Surrogate-model predictions for real and hypothetical materials (not calculations).

Ho5Si3SbTe10 (space group P-3m1) was studied in ML-r2SCAN+rVV10, where its crystal density equals 6.35 g/cm³.
Within ML-r²SCAN, RaCaPu2U2Se6O4 (space group P2/m) is found to have a crystal density of 7.68 g/cm³.
KBi2 (space group Cmcm) was studied in ML-r2SCAN+rVV10, where its crystal density equals 7.16 g/cm³.
Within ML-r²SCAN, TaRh6Sb (space group Cmmm) is found to have a crystal density of 12.9 g/cm³.
Within ML-r²SCAN, Hf15SbN8 (space group Imm2) is found to have a crystal density of 13.2 g/cm³.
Mg4CoNi2Br14 (space group P-31m) was studied in ML-r2SCAN+U+rVV10, where its crystal density equals 4.23 g/cm³.
Y2Li2In (space group P4/mbm) was studied in ML-r²SCAN, where its crystal density equals 4.24 g/cm³.
GdBTe3 (space group Pnma) was studied in ML-r2SCAN+rVV10, where its crystal density equals 6.50 g/cm³.
La3Y4Sn4 (space group Immm) was studied in ML-r²SCAN, where its crystal density equals 5.96 g/cm³.
Cs4S3Cl3 (space group P-31m) was studied in ML-r2SCAN+rVV10, where its crystal density equals 3.22 g/cm³.
Within ML-r2SCAN+rVV10, U3V2O11(SO4)3 (space group P-1) is found to have a crystal density of 4.71 g/cm³.
Within ML-r²SCAN, CuAg2Au9 (space group R-3) is found to have a crystal density of 16.7 g/cm³.
Pt2NiO4 (space group C2/m) was studied in ML-r²SCAN, where its crystal density equals 10.8 g/cm³.
ZnGeSbAs (space group R3m) was studied in ML-r2SCAN+rVV10, where its crystal density equals 5.45 g/cm³.
Within ML-r2SCAN+rVV10, Sr4BiP2 (space group I-42d) is found to have a crystal density of 4.74 g/cm³.
Within ML-r²SCAN, YTi3N4 (space group R-3m) is found to have a crystal density of 5.64 g/cm³.